Surrogate-model predictions

The complex formed by barium substituting for zirconium and the copper interstitial in monoclinic zirconium dioxide was studied in ML-predicted HSE06 hybrid DFT (remark: shallow levels aren't counted), where its transition level above valence band (+3/+2) equals 0.46 eV. Sc on B's site next to interstitial Na in BN [F-43m] was studied in ML-HSE06 hybrid DFT (remark: shallow levels aren't counted), where its transition level above valence band (+1/0) equals 5.27 eV. Within estimated HSE06 hybrid DFT, the complex formed by lanthanum substituting for aluminum and strontium substituting for aluminum in 2H-aluminum nitride (remark: shallow levels aren't counted) is found to have a transition level above valence band (0/-1) of 1.37 eV. The complex formed by platinum substituting for germanium and antimony substituting for silicon in zincblende Si0.5Ge0.5 [F-43m, #216] (an ordered alloy) was studied in estimated HSE06 hybrid DFT (remark: shallow levels aren't counted), where its transition level above valence band (0/-1) equals 0.65 eV. The complex formed by fluorine substituting for oxygen and sodium substituting for silicon in alpha-quartz silicon dioxide [P3221, #154] was studied in estimated HSE06 hybrid DFT (remark: shallow levels aren't counted), where its transition level above valence band (-1/-2) equals 3.61 eV. Within ML-predicted HSE06 hybrid DFT, C on S's site next to Cu on Mo's site in 2H-MoS2 [P63/mmc] (remark: shallow levels aren't counted) is found to have a transition level above valence band (0/-1) of 0.44 eV. Within estimated HSE06 hybrid DFT, the complex formed by nitrogen substituting for oxygen and antimony substituting for aluminum in alpha-aluminum oxide [R-3c, #167] (remark: shallow levels aren't counted) is found to have a transition level above valence band (+3/+2) of 0.47 eV. Within ML-HSE06 hybrid DFT, the complex formed by carbon substituting for gallium and molybdenum substituting for gallium in β-gallium(III) oxide [C2/m, #12] (remark: shallow levels aren't counted) is found to have a transition level above valence band (+4/+3) of 1.28 eV. Within ML-HSE06 hybrid DFT, the complex formed by magnesium substituting for silicon and titanium substituting for carbon in 4H-silicon carbide (remark: shallow levels aren't counted) is found to have a transition level above valence band (+1/0) of 0.64 eV. Within ML-predicted HSE06 hybrid DFT, the complex formed by magnesium substituting for hafnium and tellurium substituting for oxygen in o-hafnia [Pca21, #29] (remark: shallow levels aren't counted) is found to have a transition level above valence band (+4/+2) of 1.54 eV. Within ML-predicted HSE06 hybrid DFT, Fe on Ga's site next to Zr on Ga's site in wurtzite GaN [P63mc] (remark: shallow levels aren't counted) is found to have a transition level above valence band (+1/0) of 2.13 eV. The complex formed by silicon substituting for arsenic and the manganese interstitial in ZB gallium(III) arsenide was studied in estimated HSE06 hybrid DFT (remark: shallow levels aren't counted), where its transition level above valence band (0/-1) equals 1.28 eV.